# Predictions of a model fitted to DFT for possibly hypothetical materials (not first-principles results)

With ML-HSE06+SOC, we obtain for the In0.375Ga0.625As0.875Sb0.125/CdS1−xSex (x = 0.5625) interface, coherently strained to (001)-oriented ZnTe (remark: this method failed a lab check) a ΔEc (CdS0.4375Se0.5625 relative to In0.375Ga0.625As0.875Sb0.125) of 0.18 eV.
Calculations on Zn(VO3)2 (Pa-3) with ML-r²SCAN+U and HSE06 yield an ε(0) of 9.9.
Calculations on SrAu2SnS4 (C2221) with ML-r²SCAN+rVV10 (remark: without LO-TO splitting) yield an ω_max(Γ) of 355 1/cm.
Calculations on the GaN(10−10) (wurtzite type)–Pd(111) interface with ML-r²SCAN+rVV10 with HSE06 band edges yield an Ec − EF at the interface of 1.77 eV.
Calculations on the BaTiO3/CaZrxGe1−xO3 (x = 0.5) interface, coherently strained to (001)-oriented PbZrO3 with an ML model of a dielectric-dependent hybrid+SOC (remark: this method failed a lab check) yield a ΔEv (BaTiO3 relative to CaZr0.5Ge0.5O3) of 0.78 eV.
Calculations on crystalline Hf3MoN4 deposited on Al2O3, with 7 interfacial O atoms per nm² with ML-r2SCAN meta-GGA (remark: a learned potential made the glass; this method failed a lab check) yield a metal gate effective work function of 5.06 eV.
With ML-r²SCAN+rVV10 with HSE06 band edges, we obtain for cubic RuAl(110) on top of rhombohedral BaTiO3(11-20) (remark: this method failed a lab check) an Ec − EF at the interface of 0.27 eV.
With ML-HSE06 hybrid DFT, we obtain for La8AuTa7O32 (P1) an electronic contribution to the dielectric constant of 4.53.
With ML-r²SCAN+D3, we obtain for amorphous germanium-antimony-tellurium (25 at.% Ge, 34 at.% Sb and 41 at.% Te) (remark: a learned potential made the glass) a ΔE_form of 0.05 eV atom⁻¹.
With ML-HSE06 hybrid DFT, we obtain for Zn5Ge2N6 (C222) a formation energy per atom of -0.13 eV atom⁻¹.
With ML-r²SCAN+rVV10 with HSE06 band edges, we obtain for orthorhombic Pt2Ge3(100) on top of rhombohedral Ba2NF(10-14) (remark: this method failed a lab check) an Ec − EF at the interface of 0.59 eV.
Calculations on V_{Cu} migration in ordered CuIn0.5Ga0.5S2 (I-4) (ion charge: 1, path: the easiest) with ML-HSE06 on a learned potential's paths yield a diffusion energy barrier of 1.09 eV.